1. AlPtSr in P213: ML-r²SCAN E_form -0.93 eV atom⁻¹
2. As2Cs3Na2ScTe6 (11-1) in C2/c: ML-r²SCAN+rVV10 surface energy 0.28 J/m^2
3. 1L-ZrS3 in contact with Ag (100): ML-r²SCAN+rVV10 work per unit area to rigidly separate the interface 0.77 J/m^2
4. TiPt3/AlN (0001) metal-semiconductor junction: ML-r²SCAN energy per unit interface area 1.82 J/m^2
5. CrFe3O21Pb3S3 in C2: ML-r²SCAN+U estimated energy band gap 1.22 eV
6. TiSi (210) covered by Co (0001): ML-r²SCAN+rVV10 (remark: this method failed a lab check) work of separation 3.69 J/m^2
7. SrSn0.75Ti0.25O3/SrHf0.25Ti0.75O3 on PrScO3(001): an ML model of a dielectric-dependent hybrid+SOC (remark: this method failed a lab check) valence band step from SrHf0.25Ti0.75O3 to SrSn0.75Ti0.25O3 -0.51 eV
8. C6H6CuN8O4 in P21/c: ML-r²SCAN+rVV10 G 9.9 GPa
9. AcN6W2Y in C2/c, v_Ac[0] center, Ac-rich: ML-r²SCAN E_f 9.68 eV
10. C9H13ClO4 in P21: ML-DD-RSH-CAM with spin-orbit coupling estimated energy band gap 8.21 eV
11. CaSi/ZnO (0001) metal-semiconductor junction: ML-r²SCAN with HSE06 band edges (remark: this method failed a lab check) φ_Bn -0.77 eV
12. NiPdBi2 in P21/m, (110) surface: ML-r²SCAN work function φ 4.24 eV